A fitted model's guesses for known or invented materials (not simulated directly):

ML-r2SCAN+rVV10 run on K(110) coating on rutile-type TiO2(101) (remark: this method failed a lab check) finished: work of separation = 1.00 J/m²
ML-r2SCAN+rVV10 run on Ir(001) coating on MoB(110) (remark: this method failed a lab check) finished: work of separation = 5.06 J/m²
ML-r2SCAN+rVV10 run on Ir(111) coating on bixbyite-type In2O3(110) (remark: this method failed a lab check) finished: work of separation = 1.85 J/m²
ML-r2SCAN+rVV10 run on Pb(001) coating on Zr-terminated SrZrO3(010) (remark: this method failed a lab check) finished: work of separation = 0.53 J/m²
ML-r2SCAN+rVV10 run on Pd(001) coating on Mo2N(001) (remark: this method failed a lab check) finished: work of separation = 3.75 J/m²
ML-r2SCAN+rVV10 run on CuZn(110) on SrSnO3(001) (orthorhombic perovskite structure) (remark: this method failed a lab check) finished: work of separation = 1.45 J/m²
ML-r2SCAN+rVV10 run on Co(0001) on Ti-ended Ti2AlC(0001) (211 MAX structure) (remark: this method failed a lab check) finished: work of separation = 5.10 J/m²
ML-r2SCAN+rVV10 run on Pd(001) coating on Ta2C(0001) (remark: this method failed a lab check) finished: work of separation = 5.71 J/m²
ML-r2SCAN+rVV10 run on Re(0001) coating on layered boron nitride-type BN(0001) (remark: this method failed a lab check) finished: work of separation = 0.62 J/m²
ML-r2SCAN+rVV10 run on Cu(001) on TiAl-ended Ti3AlC(001) (antiperovskite structure) (remark: this method failed a lab check) finished: work of separation = 3.21 J/m²
ML-r2SCAN+rVV10 run on Pb(111) coating on Ta-terminated Ta2N(0001) (remark: this method failed a lab check) finished: work of separation = 2.75 J/m²
ML-r2SCAN+rVV10 run on NiAl(110) coating on α-cristobalite-type SiO2(111) (remark: this method failed a lab check) finished: work of separation = 0.66 J/m²
ML-r2SCAN+rVV10 run on CuAu(101) coating on Sc2Si2O7(110) (remark: this method failed a lab check) finished: work of separation = 0.67 J/m²
ML-r2SCAN+rVV10 run on Ir(001) coating on VC(110) (remark: this method failed a lab check) finished: work of separation = 5.56 J/m²
ML-r2SCAN+rVV10 run on Cu(111) coating on MgF2(101) (remark: this method failed a lab check) finished: work of separation = 0.49 J/m²
ML-r2SCAN+rVV10 run on Pt3Sn(111) coating on MgO(110) (remark: this method failed a lab check) finished: work of separation = 1.93 J/m²
ML-r2SCAN+rVV10 run on Ni(111) coating on BaF2(111) (remark: this method failed a lab check) finished: work of separation = 0.59 J/m²
ML-r2SCAN+rVV10 run on W(110) on SnO2(101) (rutile structure) (remark: this method failed a lab check) finished: work of separation = 3.67 J/m²
ML-r2SCAN+rVV10 run on Pb(001) coating on Ca-terminated CaSnO3(010) (remark: this method failed a lab check) finished: work of separation = 0.49 J/m²
ML-r2SCAN+rVV10 run on Ca(111) on NiSi(210) (MnP structure) (remark: this method failed a lab check) finished: work of separation = 2.48 J/m²
ML-r2SCAN+rVV10 run on Cu(111) coating on Ta2C(01−11) (remark: this method failed a lab check) finished: work of separation = 3.41 J/m²
ML-r2SCAN+rVV10 run on Ag(001) on IrSi(011) (MnP structure) (remark: this method failed a lab check) finished: work of separation = 2.30 J/m²
ML-r2SCAN+rVV10 run on Ca(111) coating on Ti-terminated Ti2AlN(0001) (remark: this method failed a lab check) finished: work of separation = 2.27 J/m²
ML-r2SCAN+rVV10 run on Rh(111) coating on MoB2(01−12) (remark: this method failed a lab check) finished: work of separation = 4.33 J/m²